Estimates for ideal, clean interfaces

When chromium aluminum carbide (0001)/Zr3Te(101) is calculated with ML-estimated r2SCAN+rVV10, the work of separation is 3.4 J m⁻².

When rubidium hydride (110)/strontium hydride (001) is calculated with ML-estimated r2SCAN+rVV10, the work of separation is 0.47 J m⁻².

We ran ML-estimated r2SCAN+rVV10 on scandium monogermanide (010)/Ti5Te4(110) and found that its work of separation is 1.17 J m⁻².

When tantalum monoboride (001)/AgScSe2(10-12) is calculated with ML-estimated r2SCAN+rVV10 (remark: this method failed a lab check: work of separation), the work of separation is 2.07 J m⁻².

We ran ML-estimated r2SCAN+rVV10 on potassium auride oxide (110)/yttrium oxide (110) and found that its work of separation is 1.26 J m⁻².

When Cu6Sn5(001)/Gd3GaO6(110) is calculated with ML-estimated r2SCAN+rVV10 (remark: this method failed a lab check: work of separation), the work of separation is 0.94 J m⁻².

We ran ML-estimated r2SCAN+rVV10 on AlTi4N3(0001)/lithium peroxide (0001) (remark: this method failed a lab check: work of separation) and found that its work of separation is 11.07 J m⁻².

We ran ML-estimated r2SCAN+rVV10 on Pt3Ge(101)/Cs2P3(001) (remark: this method failed a lab check: work of separation) and found that its work of separation is 0.53 J m⁻².

When VIr3(110)/Hf5Te4(100) is calculated with ML-estimated r2SCAN+rVV10, the work of separation is 3.65 J m⁻².

We ran ML-estimated r2SCAN+rVV10 on LaGa2(10-11)/Zr3Te(101) and found that its work of separation is 2.09 J m⁻².

When C2/m Ni3Sn4(001) on P-3m1 SrMg2Bi2(0001) is calculated with ML-estimated r2SCAN+rVV10 (remark: this method failed a lab check: work of separation), the work of separation is 1.01 J m⁻².

We ran ML-estimated r2SCAN+rVV10 on YPt3(110)/magnesium aluminate (100) (remark: this method failed a lab check: work of separation) and found that its work of separation is 2.3 J m⁻².